Within ML-r²SCAN, Sr4La4Al3Ag4Pd (P1, triclinic) is found to have a shear elastic modulus of 15.4 GPa. AgScZn2 (P4/mmm, tetragonal) was studied in ML-r²SCAN, where its shear elastic modulus equals 38.9 GPa.